Machine-learning estimates, not calculations

estimated r2SCAN meta-GGA gives vacancy-assisted diffusion of substitutional Cl on O sites in hexagonal lanthanum oxide (1+ charge state) a migration barrier of 2.56 eV.
ML-HSE06 hybrid DFT gives migration of the N interstitial in zinc oxide (3+ charge state) a migration barrier of 1.43 eV.
surrogate r2SCAN meta-GGA gives migration of the N interstitial in θ-alumina (1+ charge state) a migration barrier of 1.54 eV.
ML-r2SCAN meta-GGA gives vacancy-assisted diffusion of substitutional Sr on Ni sites in orthorhombic nickel monosilicide a migration barrier of 2.35 eV.
estimated HSE06 hybrid DFT predicts that migration of the Cr interstitial in zinc telluride (neutral charge state) has a migration barrier of 0.57 eV.
ML-estimated r2SCAN meta-GGA gives Pd migration by the vacancy mechanism in ZrN (space group Fm-3m) (rock-salt, on N's site, paired with a vacancy of N) a migration barrier of 3.71 eV.
estimated r2SCAN meta-GGA gives vacancy-assisted diffusion of substitutional N on F sites in fluorite-type calcium fluoride (1+ charge state) a migration barrier of 1.34 eV.
surrogate r2SCAN meta-GGA gives Ru migration by the interstitial mechanism in In2O3 (space group Ia-3) (bixbyite, charge 0) a migration barrier of 1.73 eV.
ML-r2SCAN meta-GGA gives migration of the Ca interstitial in rutile germanium dioxide (2+ charge state) a migration barrier of 0.66 eV.
ML-predicted r2SCAN meta-GGA predicts that Ni migration by the interstitial mechanism in SrTiO3 (space group I4/mcm) (tetragonal, charge 0) has a migration barrier of 1.22 eV.
ML-predicted HSE06 hybrid DFT predicts that migration of the Hf interstitial in orthorhombic yttrium fluoride (4+ charge state) has a migration barrier of 2.4 eV.
estimated r2SCAN meta-GGA gives vacancy-assisted diffusion of substitutional In on C sites in rock-salt tantalum carbide a migration barrier of 4.78 eV.
surrogate HSE06 hybrid DFT gives migration of the N interstitial in indium phosphide (2+ charge state) a migration barrier of 1.67 eV.
ML-estimated HSE06 hybrid DFT predicts that migration of the Au interstitial in silicon (1- charge state) has a migration barrier of 0.73 eV.
ML-estimated r2SCAN meta-GGA gives migration of the Pd interstitial in monoclinic zirconia (4+ charge state) a migration barrier of 3.39 eV.
estimated r2SCAN meta-GGA gives migration of the Hf interstitial in aluminum nitride (2+ charge state) a migration barrier of 1.97 eV.
ML-predicted r2SCAN meta-GGA predicts that migration of the Zr interstitial in gallium nitride (3+ charge state) has a migration barrier of 1.64 eV.
ML-estimated r2SCAN meta-GGA gives migration of the W interstitial in rhombohedral yttrium oxyfluoride (1+ charge state) a migration barrier of 1.66 eV.
estimated r2SCAN meta-GGA gives migration of the Hf interstitial in germanium (1+ charge state) a migration barrier of 1.82 eV.
ML-r2SCAN meta-GGA gives migration of the Co interstitial in bixbyite scandium oxide (2+ charge state) a migration barrier of 1.69 eV.
ML-estimated r2SCAN meta-GGA predicts that vacancy-assisted diffusion of substitutional N on O sites in polar orthorhombic hafnium oxide (1- charge state) has a migration barrier of 2.73 eV.
ML-estimated HSE06 hybrid DFT gives migration of the P interstitial in β-gallium oxide (1+ charge state) a migration barrier of 0.85 eV.
estimated r2SCAN meta-GGA gives vacancy-assisted diffusion of substitutional Ba on Zn sites in zinc selenide (2- charge state) a migration barrier of 1.87 eV.
estimated HSE06 hybrid DFT gives migration of the Bi interstitial in gallium antimonide (1- charge state) a migration barrier of 1.04 eV.
ML-HSE06 hybrid DFT gives migration of the Br interstitial in zinc-blende boron arsenide (1+ charge state) a migration barrier of 1.89 eV.
surrogate HSE06 hybrid DFT predicts that vacancy-assisted diffusion of substitutional Y on Ga sites in gallium phosphide (3- charge state) has a migration barrier of 2.31 eV.
ML-estimated HSE06 hybrid DFT predicts that He migration by the interstitial mechanism in InGaAs2 (space group P-4m2) (ordered zinc-blende, charge +2) has a migration barrier of 0.78 eV.
ML-predicted r2SCAN meta-GGA gives vacancy-assisted diffusion of substitutional N on O sites in wurtzite beryllium oxide (neutral charge state) a migration barrier of 3.81 eV.
surrogate r2SCAN meta-GGA gives migration of the Ru interstitial in cadmium telluride (2+ charge state) a migration barrier of 0.84 eV.
estimated r2SCAN meta-GGA predicts that vacancy-assisted diffusion of substitutional Cl on O sites in garnet YAG (1+ charge state) has a migration barrier of 3.5 eV.
ML-r2SCAN meta-GGA predicts that vacancy-assisted diffusion of substitutional C on Si sites in C54 titanium disilicide has a migration barrier of 0.99 eV.
ML-estimated HSE06 hybrid DFT gives migration of the O interstitial in aluminum arsenide (neutral charge state) a migration barrier of 2.27 eV.